Surrogate-model predictions for real and hypothetical materials

[ML-DFT-HSE06] monoclinic Sr2BN2I [P21/m, No. 11]: electronic polarisability = 15.5 Å³ per formula unit
[ML-DFT-r2SCAN] monoclinic SrIrMoO6 [P21/m, No. 11]: electronic polarisability = 19.0 Å³ per formula unit
[ML-r2SCAN+rVV10 and HSE06] BaYCl5 [C2/c]: electronic polarisability = 19.0 Å³ per formula unit
[ML-DFT-HSE06] Li3Ca4Sb4Cl6O13 [P63mc]: electronic polarisability = 52.4 Å³ per formula unit